# Surrogate-model predictions for known or invented materials (not calculations)

When the (10-17) surface of In1 Sm2 Te1 in R-3m is calculated with ML-r²SCAN, the work function is 3.50 eV.

When the (01-18) surface of B6 Nb2 Ti1 in R-3m is calculated with ML-r²SCAN, the work function is 4.24 eV.

When the (1 0 0) surface of thorium digermanide (ThGe2) in Ia-3d is calculated with ML-r²SCAN, the work function is 3.81 eV.

When the (021) surface of Ta2SiB2 in Pmmn is calculated with ML-r²SCAN, the work function is 4.42 eV.